Machine-learning estimates, not calculations

| Formula | Method | Remark | Result |
|---|---|---|---|
| Bi2Se3(0001) [R-3m] covered by LaPb3(111) [Pm-3m] | estimated r²SCAN+rVV10 | this method failed a lab check: work of separation | ideal work of separation (W_sep) 0.6 J/m2 |
| AlGaN2(110) [Pmc2_1] [wurtzite (10-10)] covered by Cu2O(111) [Pn-3m] | estimated r²SCAN+rVV10 | - | ideal work of separation (W_sep) 2.4 J/m2 |
| P42/mnm IrO2(101) on Fm-3m ScSe(100) | estimated r²SCAN+rVV10 | - | ideal work of separation (W_sep) 3.6 J/m2 |
| Fd-3m LaRu2(100) on Pm-3m SrTiO3(100) | estimated r²SCAN+rVV10 | this method failed a lab check: work of separation | ideal work of separation (W_sep) 2.5 J/m2 |
| Pt(111) on Ta2B(101) (CuAl2 structure) | estimated r²SCAN+rVV10 | this method has passed no lab check, and failed one on pairs that react | separation work 5.4 J/m2 |
| TiO2(112) [I4_1/amd] covered by ZrMo2(100) [Fd-3m] | estimated r²SCAN+rVV10 | this method failed a lab check: work of separation | ideal work of separation (W_sep) 2.7 J/m2 |
| MoTe2(001) [P2_1/m] covered by HfN(100) [Fm-3m] | estimated r²SCAN+rVV10 | - | ideal work of separation (W_sep) 1.4 J/m2 |
| MnTe(0001) [P6_3/mmc] covered by Ir4Si5(10-1) [P2_1/m] | estimated r²SCAN+rVV10 | this method failed a lab check: work of separation | ideal work of separation (W_sep) 1.2 J/m2 |
| Pmn21 TaIrTe4(001) on I-4 ZnGa2Te4(100) | estimated r²SCAN+rVV10 | this method failed a lab check: work of separation | ideal work of separation (W_sep) 0.2 J/m2 |
| Ca2Si(001) [Pnma] covered by HfMo2(100) [Fd-3m] | estimated r²SCAN+rVV10 | this method failed a lab check: work of separation | ideal work of separation (W_sep) 2.2 J/m2 |
| TaNi3(001) [Pmmn] covered by FeNi(101) [P4/mmm] | estimated r²SCAN+rVV10 | - | ideal work of separation (W_sep) 4.8 J/m2 |
| LuVO4(110) [I4_1/amd] covered by V(110) [Im-3m] | estimated r²SCAN+rVV10 | this method failed a lab check: work of separation | ideal work of separation (W_sep) 2.6 J/m2 |
| I41/amd ThCl4(101) on Cmcm DyCl3(010) | estimated r²SCAN+rVV10 | - | ideal work of separation (W_sep) 0.2 J/m2 |
| P6/mmm LaZn5(0001) on P-3m1 Hf2N2S(0001) | estimated r²SCAN+rVV10 | this method failed a lab check: work of separation | ideal work of separation (W_sep) 1.4 J/m2 |
| V3B2(100) [P4/mbm] covered by LaS(100) [Fm-3m] | estimated r²SCAN+rVV10 | - | ideal work of separation (W_sep) 2.4 J/m2 |
| Au(111) [Fm-3m] covered by PrHg(111) [Pm-3m] | estimated r²SCAN+rVV10 | - | ideal work of separation (W_sep) 2.6 J/m2 |
| MgIn2S4(100) [Fd-3m] covered by HfW2(100) [Fd-3m] | estimated r²SCAN+rVV10 | this method failed a lab check: work of separation | ideal work of separation (W_sep) 3.5 J/m2 |
| Al(001) on top of tugarinovite-structured WO2(100) | estimated r²SCAN+rVV10 | this method has passed no lab check, and failed one on pairs that react | separation work 2.1 J/m2 |
| Nb3Se4(10-10) [P6_3/m] covered by InBi(001) [P4/nmm] | estimated r²SCAN+rVV10 | - | ideal work of separation (W_sep) 0.8 J/m2 |
| GaPO4(0001) [P3_121] covered by YPt2(111) [Fd-3m] | estimated r²SCAN+rVV10 | this method failed a lab check: work of separation | ideal work of separation (W_sep) 3.3 J/m2 |
| Fm-3m HoTe(100) on I4/mcm TlInTe2(110) | estimated r²SCAN+rVV10 | this method failed a lab check: work of separation | ideal work of separation (W_sep) 0.7 J/m2 |
| Ru(0001) [P6_3/mmc] covered by CrSb(10-10) [P6_3/mmc] | estimated r²SCAN+rVV10 | - | ideal work of separation (W_sep) 3.1 J/m2 |
| CaZn2As2(0001) [P-3m1] covered by GaS(0001) [P6_3/mmc] | estimated r²SCAN+rVV10 | - | ideal work of separation (W_sep) 0.3 J/m2 |
| La2O3(110) [Ia-3] covered by SrTl(110) [Pm-3m] | estimated r²SCAN+rVV10 | this method failed a lab check: work of separation | ideal work of separation (W_sep) 1.2 J/m2 |